compound; symmetry; theory; E_f [eV atom⁻¹]
TlNpH2Cl8; R3; ML-r2SCAN+rVV10; -1.32
barium vanadium bismuth oxide Ba₃VBiO₇; P1; ML-r2SCAN+rVV10; -2.74